Estimated by a model fitted to DFT

Crystal; Functional; Remark; Result
Al(110)/InGaN₂(010) [wurtzite (10-10)] stack; estimated r²SCAN+rVV10; this method failed a lab check: work of separation; separation work 2.37 J/m²
P63/mmc Ti3AlC2(0001) on P-31m Ta2N(10-10); estimated r²SCAN+rVV10; -; separation work 4.13 J/m²
Cr(110)/NaF(110) interface; estimated r²SCAN+rVV10; this method failed a lab check: a work of adhesion's change between two substrates; ideal work of separation (W_sep) 0.83 J/m²
V₃Ge(100)/MgPSe₃(0001) stack; estimated r²SCAN+rVV10; this method failed a lab check: work of separation; separation work 2.29 J/m²
Tc(10-11)/NbAs(103) stack; estimated r²SCAN+rVV10; -; separation work 3.71 J/m²
LaRu₂(100)/Er(10-10) stack; estimated r²SCAN+rVV10; -; separation work 3.41 J/m²
tetragonal MoO₂(101)/Bi₄Se₃(0001) stack; estimated r²SCAN+rVV10; -; separation work 0.74 J/m²
I-4 BAsO4(100) on P42/mmc PtS(001); estimated r²SCAN+rVV10; -; separation work 0.52 J/m²
Al₃Sc(111)/V₂O₅(001) interface; estimated r²SCAN+rVV10; this method failed a lab check: a work of adhesion's change between two substrates; ideal work of separation (W_sep) 2.67 J/m²
Ni₅Ge₃(100)/Co₂FeAl(111) stack; estimated r²SCAN+rVV10; -; separation work 4.07 J/m²
SrZn₂P₂(0001)/HfGeTe₄(010) stack; estimated r²SCAN+rVV10; -; separation work 0.28 J/m²
hexagonal Co(10-10)/LaTe(100) stack; estimated r²SCAN+rVV10; -; separation work 2.06 J/m²
Au(100)/GaAs(100) stack; estimated r²SCAN+rVV10; this method failed a lab check: work of separation; separation work 1.62 J/m²
Ru(0001)/Si₃Ge(110) [diamond structure (100)] stack; estimated r²SCAN+rVV10; this method failed a lab check: work of separation; separation work 3.65 J/m²
Cmc21 Bi2GeO5(100) on I41/amd TiO2(101); estimated r²SCAN+rVV10; -; separation work 1.31 J/m²
SrGa₄(112)/BaAg₂(112) stack; estimated r²SCAN+rVV10; -; separation work 1.38 J/m²
Sr₂Si(100)/MgTi₂O₅(110) stack; estimated r²SCAN+rVV10; -; separation work 1.19 J/m²
ZrSi(010)/BaSnO₃(100) stack; estimated r²SCAN+rVV10; this method failed a lab check: work of separation; separation work 1.77 J/m²
RuO₂(101)/BaS(100) stack; estimated r²SCAN+rVV10; this method failed a lab check: work of separation; separation work 0.97 J/m²
Pd₇Se₄(110)/LaNbO₄(110) stack; estimated r²SCAN+rVV10; this method failed a lab check: work of separation; separation work 1.15 J/m²
ScGe(010)/Ni₃C(10-14) stack; estimated r²SCAN+rVV10; -; separation work 3.63 J/m²
Ag₂F(10-10)/PdAs₂(110) stack; estimated r²SCAN+rVV10; -; separation work 1.2 J/m²
CaSO₄(001)/Cs₂SnCl₆(111) stack; estimated r²SCAN+rVV10; -; separation work 0.24 J/m²
Fm-3m Ac(111) on Fm-3m Rb2PbCl6(111); estimated r²SCAN+rVV10; this method failed a lab check: work of separation; separation work 2.86 J/m²
Ta₃Al₂C(100)/Nb(100) stack; estimated r²SCAN+rVV10; -; separation work 4.58 J/m²
CaSe(100)/hexagonal CdSe(10-10) stack; estimated r²SCAN+rVV10; -; separation work 0.44 J/m²
Ir₂P(100)/Cu₂CdGeSe₄(001) stack; estimated r²SCAN+rVV10; this method failed a lab check: work of separation; separation work 2.06 J/m²
Pnma LaYO3(100) on P4/nmm CaHCl(001); estimated r²SCAN+rVV10; -; separation work 0.39 J/m²
Cr(110)/NbAu₂(10-10) stack; estimated r²SCAN+rVV10; -; separation work 4.27 J/m²
CuInTe₂(001)/Sr₂ZnN₂(001) stack; estimated r²SCAN+rVV10; -; separation work 0.56 J/m²
InF₃(01-12)/BaZnO₂(0001) stack; estimated r²SCAN+rVV10; -; separation work 1.63 J/m²
WN(10-12)/Ag₂SeO₄(011) stack; estimated r²SCAN+rVV10; this method failed a lab check: work of separation; separation work 3.37 J/m²